formula & space group & functional & remark & result \\
\hline
BaHf$_7$O$_{15}$ & P2$_1$ & ML-HSE06 & - & predicted E$_g$ 5.92 eV \\
amorphous Ge9Sb4S87 & - & ML-r2SCAN+D3 & a learned potential made the glass & energy of formation (E$_{form}$) -0.03 eV per atom \\